A fitted model's guesses for real and hypothetical materials (not simulated directly)

Task: estimate the ML model of a dielectric-dependent hybrid with spin–orbit coupling result for the La0.5Bi0.5InO3–Ba0.5Pb0.5Sn0.25Ti0.75O3 heterointerface, (001) orientation, at the in-plane lattice constant of PrScO3 (remark: this method failed a lab check).
Answer: valence band offset (La0.5Bi0.5InO3 relative to Ba0.5Pb0.5Sn0.25Ti0.75O3) 0.22 eV